Predictions of a model fitted to DFT (not first-principles results)

When K2LaPuS4 (potassium lanthanum plutonium sulfide) (#10) is calculated with ML-DFT-r2SCAN, the effective mass of holes is 2.9 m0. When Cs2B12H12 (Fm-3) is calculated with ML-DFT-r2SCAN, the effective mass of holes is 14 m0.